Estimated by a model fitted to DFT

According to estimated r²SCAN+rVV10, Pm-3m PdCu3(100) on P63/mmc Tb(0001) has a work of separation per unit area of 3.57 J m-2. According to estimated r²SCAN+rVV10, Fd-3m ZnAl2O4(110) on F-43m ZnSe(110) has a work of separation per unit area of 1.02 J m-2. At the estimated r²SCAN+rVV10 level, the Sn(110)/BaGeO$_{3}$(001) interface (remark: this method failed a lab check: work of separation) shows a work of separation per unit area of 0.48 J m-2. At the estimated r²SCAN+rVV10 level, Im-3m Li(110) on P42/nmc HfO2(100) (remark: this method failed a lab check: work of separation) shows a work of separation per unit area of 1.46 J m-2. According to estimated r²SCAN+rVV10, the TiAl(101)/Sn(100) interface has a work of separation per unit area of 2.2 J m-2. According to estimated r²SCAN+rVV10, the Ir(100)/ScNi$_{2}$(100) interface has a work of separation per unit area of 4.97 J m-2. According to estimated r²SCAN+rVV10, the ScB$_{12}$(111)/ScGe$_{2}$(010) interface has a work of separation per unit area of 3.66 J m-2. According to estimated r²SCAN+rVV10, P6/mmm ThIr5(10-10) on P63mc AlN(10-10) (remark: this method failed a lab check: work of separation) has a work of separation per unit area of 2.58 J m-2. According to estimated r²SCAN+rVV10, the MgPd(110)/hexagonal BN(0001) interface (remark: this method failed a lab check: work of separation) has a work of separation per unit area of 0.37 J m-2. According to estimated r²SCAN+rVV10, the AlF$_{3}$(01$\bar{1}$2)–Ce(001) interface (remark: this method failed a lab check: a work of adhesion's change between two substrates) has an interface separation energy of 1 J m-2. At the estimated r²SCAN+rVV10 level, the Ho(0001)/NiSb(0001) interface shows a work of separation per unit area of 3.64 J m-2. At the estimated r²SCAN+rVV10 level, Pm-3m ZrIr3(100) on P63mc BeO(10-10) (remark: this method failed a lab check: work of separation) shows a work of separation per unit area of 1.54 J m-2.